Surrogate-model predictions

At the surrogate hybrid DFT (HSE06) level, the sodium-copper pair (Na(i)–Cu(i)) in alpha-alumina (R-3c) shows a pairing energy ((Cu(i)–Na(i))′′ formed from Cu(i)′ + Na(i)′, energy released on pairing) of 0.77 eV.
According to surrogate hybrid DFT (HSE06), the chlorine-phosphorus pair (Cl(i)–P(Si)) in 4H-silicon carbide (P63mc) has a pairing energy (p-type limit, EF = Ev, energy released on pairing) of -0.32 eV.
According to ML-estimated hybrid DFT (HSE06), the vacancy-nickel pair (Vac(Ga)–Ni(Ga)) in hexagonal gallium nitride has a pairing energy (p-type limit, EF = Ev, energy released on pairing) of 0.6 eV.
According to surrogate hybrid DFT (HSE06), the tungsten-tantalum pair (W(Hf)–Ta(Hf)) in monoclinic hafnium oxide (P21/c) has a pairing energy ((Ta(Hf)–W(Hf))′′′ formed from Ta(Hf)′ + W(Hf)′ + e⁻, energy released on pairing) of 0.18 eV.